Surrogate-model predictions for possibly hypothetical materials (not calculations):

When V4GaN2S in I4/mmm is calculated with ML-DFT-r2SCAN, the lowest plasmon energy is 18.5 eV.